A fitted model's guesses for known or invented materials (not first-principles results):

At the ML model of a dielectric-dependent hybrid + SOC level, the SrxCa1−xSnO3 (x = 0.5)/potassium niobate interface, strained to K0.5Na0.5TaO3 (001) (remark: this method failed a lab check) shows an electron barrier from the first layer into the second of -1.21 eV. According to an ML model of a dielectric-dependent hybrid + SOC, the β-Al0.5In0.25Ga1.25O3/β-(ScxLu1−x)2O3 (x = 0.25) interface, strained to β-Ga2O3 (001) (remark: this method failed a lab check) has an electron barrier from the first layer into the second of 1.77 eV. According to an ML model of a dielectric-dependent hybrid + SOC, the La0.5Bi0.5Sc0.75In0.25O3/sodium niobate interface, strained to SrTiO3 (001) (remark: this method failed a lab check) has an electron barrier from the first layer into the second of -1.30 eV. According to an ML model of a dielectric-dependent hybrid + SOC, the β-Al0.5In0.25Ga1.25O3/β-LuGaO3 interface, strained to β-In0.25Ga1.75O3 (−201) (remark: this method failed a lab check) has an electron barrier from the first layer into the second of 0.64 eV. According to an ML model of a dielectric-dependent hybrid + SOC, the calcium zirconate/BaSnxTi1−xO3 (x = 0.25) interface, strained to CaZrO3 (001) (remark: this method failed a lab check) has an electron barrier from the first layer into the second of -2.21 eV. According to an ML model of a dielectric-dependent hybrid + SOC, KNbO3/PbHf0.5Ti0.5O3 on K0.5Na0.5Nb0.5Sb0.5O3(001) (remark: this method failed a lab check) has an electron barrier from the first layer into the second of 1.15 eV. According to an ML model of a dielectric-dependent hybrid + SOC, Sr0.5Pb0.5TiO3/SrTiO3 on SrHf0.5Ge0.5O3(001) (remark: this method failed a lab check) has an electron barrier from the first layer into the second of 0.08 eV. According to an ML model of a dielectric-dependent hybrid + SOC, the PbZrxTi1−xO3 (x = 0.25)/BiAlO3 interface, strained to LaAl0.5Sc0.5O3 (001) (remark: this method failed a lab check) has an electron barrier from the first layer into the second of -0.01 eV. At the ML model of a dielectric-dependent hybrid + SOC level, the strontium germanate/LaxBi1−xGaO3 (x = 0.5) interface, strained to LaInO3 (001) (remark: this method failed a lab check) shows an electron barrier from the first layer into the second of 2.26 eV. According to an ML model of a dielectric-dependent hybrid + SOC, the strontium stannate/lanthanum scandate interface, strained to La0.5Bi0.5In0.5Y0.5O3 (001) (remark: this method failed a lab check) has an electron barrier from the first layer into the second of 2.63 eV. According to an ML model of a dielectric-dependent hybrid + SOC, the PbHfxTi1−xO3 (x = 0.5)/lead metastannate interface, strained to LaScO3 (001) (remark: this method failed a lab check) has an electron barrier from the first layer into the second of -0.47 eV. According to an ML model of a dielectric-dependent hybrid + SOC, the calcium stannate/bismuth scandate interface, strained to La0.5Y0.5ScO3 (001) (remark: this method failed a lab check) has an electron barrier from the first layer into the second of 0.34 eV. According to an ML model of a dielectric-dependent hybrid + SOC, the strontium stannate/potassium tantalate interface, strained to KNbO3 (001) (remark: this method failed a lab check) has an electron barrier from the first layer into the second of -0.30 eV. At the ML model of a dielectric-dependent hybrid + SOC level, the β-Al0.25In0.5Ga1.25O3/β-AlxIn1−xGaO3 (x = 0.75) interface, strained to β-Al0.75In0.5Ga0.75O3 (010) (remark: this method failed a lab check) shows an electron barrier from the first layer into the second of 0.74 eV. At the ML model of a dielectric-dependent hybrid + SOC level, the KxNa1−xNbO3 (x = 0.5)/CaTixGe1−xO3 (x = 0.75) interface, strained to BiAl0.25Sc0.75O3 (001) (remark: this method failed a lab check) shows an electron barrier from the first layer into the second of 0.75 eV. According to an ML model of a dielectric-dependent hybrid + SOC, the BaZrxSn1−xO3 (x = 0.75)/BaTixGe1−xO3 (x = 0.25) interface, strained to LaScO3 (001) (remark: this method failed a lab check) has an electron barrier from the first layer into the second of -2.20 eV.